Q: What does ML-r2SCAN give for SrMgZnGe₂ in I4̄m2?
A: The C12 is 27 GPa.

Task: estimate the ML-r2SCAN result for Cu4IrRhO11 in C2/c.
Answer: shear-wave speed cs 3.11 km s⁻¹

Task: estimate the ML-r2SCAN result for ErHfZnSi₂ in P4/nmm.
Answer: shear-wave speed cs 2.85 km s⁻¹

Q: What does ML-r²SCAN+rVV10 give for NaReCl₆ in F4̄3m?
A: The ρ0 × λ is 65 ×10⁻¹⁶ Ω m².

Task: estimate the ML-r²SCAN+rVV10 result for Mn2IrSe6 in P-1.
Answer: bulk modulus (K) 32 GPa

Task: estimate the ML-r2SCAN result for La₃Pt₈Au in R3m.
Answer: negative of the ratio of the real to the imaginary part of the permittivity at 633 nm 0.00

Q: What does ML-r2SCAN give for La₂HfCo₁₂H₉ in P3̄m1?
A: The cell volume per atom is 10.00 A^3/atom.

Q: What does ML-r2SCAN give for RuP₄ in C222₁?
A: The electronic polarizability is 15.2 Å³ per formula unit.